LiSrLaO3 (Pnma) by ML-DD-RSH-CAM with spin-orbit coupling => predicted band-gap energy 6.3 eV
PuPt2 (Fd-3m) by ML-r²SCAN => shear modulus 74 GPa
monoclinic La2(SO3)(SO4)(TeO3) (P21/c), (10-1) facet, from the bulk band edges by ML-r²SCAN => ionisation energy 7.2 eV
Mg2SnGeN4 (Pc) by ML-HSE06 => predicted band-gap energy 3.1 eV
monoclinic Sr2Ga2Si (C2/m) by ML-r²SCAN => ħω_p 2.6 eV
SrSe (100) (Fm-3m)/SbI3 (0001) (R-3) interface by ML-r²SCAN+rVV10 with HSE06 band edges => band offset VBM(SrSe) − VBM(SbI3) 1.3 eV
cubic Ga17Hg12 (I-43m), (110) facet by ML-r²SCAN => specific surface energy 0.4 J m⁻²
tetragonal Ca6PdBi2 (P4mm) by ML-r²SCAN+rVV10 => ħω_p 1.3 eV
Hg0.6875Zn0.3125Se0.0625Te0.9375/Zn0.375Hg0.625Te heterostructure grown on CdTe(001) by ML-HSE06 + SOC (remark: this method failed a lab check) => band offset CBM(Hg0.625Zn0.375Te) − CBM(Hg0.6875Zn0.3125Se0.0625Te0.9375) 0.2 eV
triclinic CuIn2(P2O7)2 (P-1) by ML-HSE06 => predicted band-gap energy 4.2 eV
AgMg (110) deposited on N-terminated TaN (11−21) (ε-TaN type) by ML-r²SCAN+rVV10 (remark: this method failed a lab check) => interfacial cleavage energy 1.9 J m⁻²
tetragonal ordered Cu2Zr0.75Ti0.25Se0.5S3.5 (P4mm) by ML-vdW-DF3-opt2 => predicted band-gap energy 0.0 eV